Formula & Symmetry & Method & Result \\
\hline
orthorhombic FeAg2Hg3I3Cl6 & Pnma & ML-DFT-HSE06 & electronic permittivity 4.49 \\
tetragonal NaBe3Al2F13 & P4122 & ML-DFT-r2SCAN & electronic permittivity 1.86 \\
triclinic Ca5O4(OH)2 & P-1 & ML-DFT-r2SCAN & electronic permittivity by r2SCAN 3.21 \\
ZnMgTiO4 & Imma & ML-DFT-HSE06 & electronic permittivity 4.05 \\
triclinic Li2Mg2Si5O13 & P-1 & ML-DFT-r2SCAN & electronic permittivity by r2SCAN 2.47 \\
trigonal GdPtSbO6 & P312 & ML-r2SCAN+U and HSE06 & electronic permittivity 4.36 \\
monoclinic Li2PbO3 & C2/c & ML-DFT-HSE06 & electronic permittivity 4.36 \\
BaGd5Y5FeTe16 & I-4 & ML-DFT-HSE06 & electronic permittivity 9.1 \\
hexagonal TlBr & P63mc & ML-r2SCAN and r2SCAN+rVV10 & electronic permittivity 4.71 \\
orthorhombic Sr6CdRu2WO15 & Immm & ML-DFT-HSE06 & electronic permittivity 4.80 \\
monoclinic CsAlNi6Ir2O14 & C2 & ML-DFT-HSE06 & electronic permittivity 5.77 \\
orthorhombic NaAc4AuO8 & Cmmm & ML-DFT-r2SCAN & electronic permittivity 4.32 \\
rhombohedral SFeO4 & R3 & ML-DFT-r2SCAN & electronic permittivity by r2SCAN 3.17 \\
triclinic KSr2(HPO4)(H2PO4)3·2H2O & P1 & ML-DFT-HSE06 & electronic permittivity 2.33 \\
monoclinic GeSbSeOF & C2/m & ML-HSE06+D3 & electronic permittivity 6.41 \\
tetragonal Ba4CdO5 & I4/m & ML-DFT-r2SCAN & electronic permittivity by r2SCAN 4.33 \\
orthorhombic Na3ScGa2Br6Cl4 & Imm2 & ML-DFT-HSE06 & electronic permittivity 3.03 \\
orthorhombic BAsH2N2O2 & Pnma & ML-DFT-HSE06 & electronic permittivity 2.77 \\
LiCuAl2O4 & P21/m & ML-DFT-HSE06 & electronic permittivity 3.69 \\
cubic ordered Cd0.75Zn0.25S & P-43m & ML-r2SCAN and r2SCAN+rVV10 & electronic permittivity 5.49 \\
monoclinic NaCaMgAlS4 & Pc & ML-DFT-HSE06 & electronic permittivity 3.75 \\
orthorhombic FrCoAlF6 & Imma & ML-r2SCAN+U and HSE06 & electronic permittivity 2.17 \\
monoclinic Ra5Ru2Au2F24 & Pc & ML-DFT-HSE06 & electronic permittivity 2.54 \\
orthorhombic Ba3Co2F12 & Pnnm & ML-DFT-HSE06 & electronic permittivity 2.51 \\